Estimates for ideal, clean interfaces

TaSi2 (0001) covered by fcc Co (110) / ML-predicted r2SCAN+rVV10 / work of separation 4.3 J/m^2